Learned estimates of DFT results for possibly hypothetical materials

ML-r2SCAN+rVV10 run on amorphous 55Al2O3-28.4In2O3-16.5SrO (mol%) (remark: a learned potential made the glass) finished: mass density (ρ) = 4.5 g/cc
ML-r2SCAN+rVV10 with HSE06 band edges run on TiS3 (001)/Si (110) heterointerface, lattice match 2 finished: valence-band offset (TiS3 minus Si) = 0.1 eV
ML-r²SCAN run on ZrPbCa2S6 [Imma, no. 74] finished: formation energy per atom = -1.5 eV/atom
ML-r2SCAN+rVV10 run on Ga2SbP [P-4m2], (110) surface finished: γ_surf = 0.8 J/m2
ML-r2SCAN+rVV10 run on CsGdSe2 [R-3m] (remark: without LO-TO splitting) finished: highest optical phonon frequency at Γ = 177 cm-1
ML-r2SCAN+rVV10 run on Zr5Ge2Ti2 [Cmce, no. 64] finished: bulk modulus = 115 GPa
ML-r2SCAN+rVV10 run on AcSbS3 (010) surface [P21/c, no. 14], from the bulk band edges finished: ionization energy = 5.6 eV
ML-r2SCAN+U on a learned potential's paths run on SrCu4Mo2O11 [R-3m], Sr migration by the vacancy mechanism, charge: 2, path: the easiest finished: migration barrier = 2.2 eV
ML-r²SCAN run on Ti2B3C [Pmm2, no. 25] finished: ħω_p = 4.7 eV
ML-r²SCAN run on amorphous Ta73Se27 oxide (remark: a learned potential made the glass) finished: estimated E_gap (incl. tail states) = 3.3 eV
ML-r²SCAN run on TaYSrBaO6 [I-4, no. 82] finished: ε∞ = 4.2
ML-r²SCAN run on amorphous Si0.55B0.45O0.887N0.592 (remark: a learned potential made the glass) finished: static dielectric constant = 4.8
ML-r2SCAN+rVV10 run on In11YN12 [Cmc21, no. 36] finished: isotropic average of the lattice thermal conductivity tensor at 300 K without isotopic disorder (phonon Boltzmann equation, r2SCAN meta-GGA) = 50 W m-1 K-1
ML-r²SCAN run on largely disordered BeW on amorphous ZrO2 (remark: a learned potential made the glass; this method failed a lab check) finished: effective work function = 3.9 eV
ML-r²SCAN run on In2Al3Y9S3N [Pm-3m, no. 221], neutral yttrium monovacancy, Y-rich finished: energy of formation = 1.9 eV
ML-r2SCAN+rVV10 run on C28H46Cu [P-1, no. 2] finished: formation energy per atom = -0.1 eV/atom
ML-r²SCAN run on PbCe2C2 [C2/c, no. 15] finished: bulk modulus = 51 GPa
ML-r²SCAN run on Ag2V [Immm, no. 71], neutral silver monovacancy, Ag-rich finished: energy of formation = 1.1 eV
an ML model of a dielectric-dependent hybrid + SOC run on interface of PbSnO3 with KNbO3 on PbHf0.25Sn0.75O3(001) (remark: this method failed a lab check) finished: conduction-band offset (KNbO3 minus PbSnO3) = -0.6 eV
ML-r²SCAN run on AuLa3Sr [Pm-3m, no. 221] finished: ħω_p = 2.9 eV
ML-r2SCAN+rVV10 run on La2CaTe4 [Pbca, no. 61] finished: shear modulus of elasticity = 21 GPa
ML-r²SCAN run on AlZnAg [Amm2, no. 38] finished: bulk modulus = 99 GPa
ML-r²SCAN run on In2ZnSe3 (100) surface [C2/m, no. 12] finished: ionization energy = 5.6 eV
ML-r2SCAN with HSE06 band edges run on Pd/Si (110), with As segregation (remark: this method failed a lab check) finished: electron Schottky barrier = 0.5 eV
ML-r2SCAN+U run on Sr2TaVO6 [P21/c] (remark: without LO-TO splitting) finished: highest optical phonon frequency at Γ = 841 cm-1
ML-r²SCAN run on Ca3Cu2Pd2 [C2/m, no. 12] finished: ħω_p = 4.3 eV
ML-r2SCAN+rVV10 run on amorphous C46H54 (ρ = 1.538 g/cm³) (remark: a learned potential made the glass) finished: energy of formation from the elements = 0.0 eV/atom
ML-HSE06 + SOC run on interface of ZnCdSe (Zn content 37.5%) with Hg0.6875Zn0.125Cd0.1875S on InP(001) (remark: this method failed a lab check) finished: conduction-band offset (Hg0.6875Zn0.125Cd0.1875S minus Zn0.375Cd0.625Se) = -0.8 eV
ML-r²SCAN run on FeP [F-43m] (remark: without LO-TO splitting) finished: highest optical phonon frequency at Γ = 396 cm-1
ML-r2SCAN with HSE06 band edges run on Zn2Si2SbAs3 [C2, no. 5], aluminum at the zinc position (remark: further charges may be stable) finished: trap level Et − Ev (1+/0) = 1.4 eV
ML-HSE06 + SOC run on interface of InGaAs (In content 25%) with AlGaAs (Al content 25%) on In0.125Al0.875Sb(001) (remark: this method failed a lab check) finished: valence-band offset (In0.25Ga0.75As minus Al0.25Ga0.75As) = 0.1 eV
ML-r2SCAN+U run on AlInSr2O5 (10-1) surface [P21/c, no. 14], from the bulk band edges finished: ionization energy = 5.5 eV